Calculated results with some random noise added

wurtzite GaN (P63mc), Ca_Ga-Sn_Ga complex; approximate HSE06; binding energy of the pair in charge state 0 0.39 eV
hafnon, HfSiO4, interstitial Ru carrying total charge +1, unpaired electrons: 1; approximate HSE06 (remark: If the spin changes on the way, to 3 unpaired electrons, the barrier in r2SCAN could be as low as 1.05 eV; If the spin changes on the way, to 3 unpaired electrons, the barrier in HSE06 could be as low as 1.08 eV); rate-limiting migration barrier (along [0 0 1]) 1.56 eV